Estimates for ideal, clean interfaces

compound & method & remark & result \\
\hline
Ce(001) on a B-type pentoxide-type Nb2O5(111) substrate & ML-predicted r2SCAN+rVV10 & this method failed a lab check: a work of adhesion's change between two substrates & separation work 2.64 J/m^2 \\
Zn(0001) on an aluminium diboride-type YB2(10−11) substrate & ML-predicted r2SCAN+rVV10 & this method has passed no lab check, and failed one on pairs that react & separation work 2.06 J/m^2 \\
MoP(10-10) covered by WC(10-10) & ML-predicted r2SCAN+rVV10 & - & ideal work of separation (W_sep) 2.57 J/m^2 \\
Sc(0001) on Ti-ended TiB2(0001) (aluminium diboride structure) & ML-predicted r2SCAN+rVV10 & this method has passed no lab check, and failed one on pairs that react & separation work 3.45 J/m^2 \\
KDyS2(10-14) covered by Cu3TaTe4(110) & ML-predicted r2SCAN+rVV10 & - & ideal work of separation (W_sep) 0.54 J/m^2 \\
SrS(100) covered by Ti2GaC(0001) & ML-predicted r2SCAN+rVV10 & this method failed a lab check: work of separation & ideal work of separation (W_sep) 1.31 J/m^2 \\
VIr3(110) covered by Cu(111) & ML-predicted r2SCAN+rVV10 & - & ideal work of separation (W_sep) 3.99 J/m^2 \\
Pd7Se4(010) covered by Ni5Ge3(110) & ML-predicted r2SCAN+rVV10 & - & ideal work of separation (W_sep) 2.79 J/m^2 \\
RuO2(100) covered by MnPt(001) & ML-predicted r2SCAN+rVV10 & - & ideal work of separation (W_sep) 3.63 J/m^2 \\
Ba2OTe(001) covered by Bi12SiO20(100) & ML-predicted r2SCAN+rVV10 & - & ideal work of separation (W_sep) 0.64 J/m^2 \\
P6422 TaSi2(10-10) on Pnma ZrPtGe(100) & ML-predicted r2SCAN+rVV10 & - & ideal work of separation (W_sep) 4 J/m^2 \\
Ag2GeO3(001) covered by Ir(111) & ML-predicted r2SCAN+rVV10 & this method failed a lab check: work of separation & ideal work of separation (W_sep) 2.34 J/m^2 \\
Ni3B(001) covered by In(110) & ML-predicted r2SCAN+rVV10 & - & ideal work of separation (W_sep) 2.86 J/m^2 \\
CdGeAs2(101) covered by Sn(100) & ML-predicted r2SCAN+rVV10 & this method failed a lab check: work of separation & ideal work of separation (W_sep) 0.5 J/m^2 \\
P-6m2 MoP(0001) on I4/mmm Bi2O2Se(101) & ML-predicted r2SCAN+rVV10 & this method failed a lab check: work of separation & ideal work of separation (W_sep) 3.23 J/m^2 \\
MnAl(001) covered by Ru(0001) & ML-predicted r2SCAN+rVV10 & - & ideal work of separation (W_sep) 4.75 J/m^2 \\